| crystal | functional | remark | modulus of elasticity in tension [GPa] |
|---|---|---|---|
| amorphous Si71N16H5C8 at 2.537 g/cm³ | ML-r²SCAN+rVV10 | a learned potential made the glass | 147 |
| amorphous silicon phosphorus oxynitride (Si0.75P0.25O0.933N0.795) | ML-r²SCAN+rVV10 | a learned potential made the glass | 140 |
| amorphous Al0.51Ge0.49Ox | ML-r²SCAN+rVV10 | a learned potential made the glass | 104 |
| amorphous indium gallium zinc oxide (Ga/(In+Ga+Zn) = 0.34, Zn/(In+Ga+Zn) = 0.22) | ML-r²SCAN+rVV10 | a learned potential made the glass | 106 |
| amorphous Si0.46Ca0.28Al0.26Ox | ML-r²SCAN+rVV10 | a learned potential made the glass | 78 |
| amorphous Zr–Mo–Hf–N (63 at.% Zr, 21 at.% Mo, 8 at.% Hf and 8 at.% N) | ML-r2SCAN meta-GGA | a learned potential made the glass; the modulus is about 15% above a fully relaxed glass's | 90 |
| amorphous Cu55Hf45 oxide | ML-r²SCAN+rVV10 | a learned potential made the glass | 111 |
| amorphous TaBOx (Ta:B = 96:4) | ML-r²SCAN+rVV10 | a learned potential made the glass | 91 |
| amorphous Hf0.63Zr0.24Al0.13Ox | ML-r²SCAN+rVV10 | a learned potential made the glass | 149 |
| amorphous Ge87Ir13 oxide | ML-r²SCAN+rVV10 | a learned potential made the glass | 46.5 |
| amorphous Sb6Se88Te6 | ML-r²SCAN+rVV10 | a learned potential made the glass | 13.0 |
| amorphous GePbOx (Ge:Pb = 93:7) | ML-r²SCAN+rVV10 | a learned potential made the glass | 42.2 |
| amorphous boron tungsten oxynitride (B0.79W0.21O0.709N0.738) | ML-r²SCAN+rVV10 | a learned potential made the glass | 90 |
| amorphous Si64B36 oxynitride with 48% N | ML-r²SCAN+rVV10 | a learned potential made the glass | 120 |
| amorphous La0.65Hf0.35Ox | ML-r²SCAN+rVV10 | a learned potential made the glass | 95 |
| amorphous TiZrSiOx (Ti:Zr:Si = 64:24:12) | ML-r²SCAN+rVV10 | a learned potential made the glass | 118 |
| amorphous HfBOx (Hf:B = 77:23) | ML-r²SCAN+rVV10 | a learned potential made the glass | 133 |
| amorphous In–Sb–Te (9 at.% In, 49 at.% Sb and 42 at.% Te) | ML-r²SCAN+rVV10 | a learned potential made the glass | 25.6 |
| amorphous In–Se–S (33 at.% In, 54 at.% Se and 13 at.% S) | ML-r²SCAN+rVV10 | a learned potential made the glass | 31.2 |
| amorphous silicon magnesium boron oxynitride (Si0.82Mg0.12B0.06O0.944N0.604) | ML-r²SCAN+rVV10 | a learned potential made the glass | 130 |
| amorphous lanthanum silicon oxynitride (La0.81Si0.19O1.2N0.263) | ML-r²SCAN+rVV10 | a learned potential made the glass | 79 |
| amorphous silicon aluminum oxynitride (Si0.56Al0.44O1.124N0.437) | ML-r²SCAN+rVV10 | a learned potential made the glass | 144 |
| amorphous lanthanum silicon oxynitride (La0.55Si0.45O0.723N0.668) | ML-r²SCAN+rVV10 | a learned potential made the glass | 95 |
| amorphous Sr0.54Ta0.24Hf0.22Ox | ML-r²SCAN+rVV10 | a learned potential made the glass | 74 |